Ti(Ca) alloy at 650 K by ML-r2SCAN → free energy of segregation to grain boundaries -0.3 eV
Bi2Sn4S11 in C2/c, at 300 K by ML-r2SCAN → isotopically pure lattice thermal conductivity 1.0 W/(m K)